At the ML-r2SCAN, quasi-harmonic to first order level, LiSi<sub>3</sub>B<sub>2</sub> (Cm) shows a mean linear thermal expansion coefficient at 300 K from r2SCAN of 8.1 ppm/K.
At the ML-HSE06 with spin-orbit coupling where it matters, over all directions level, ordered Sr<sub>0.5</sub>Ca<sub>0.5</sub>Si<sub>4</sub>O<sub>9</sub> (P321) shows an electron effective mass of 0.51 mₑ.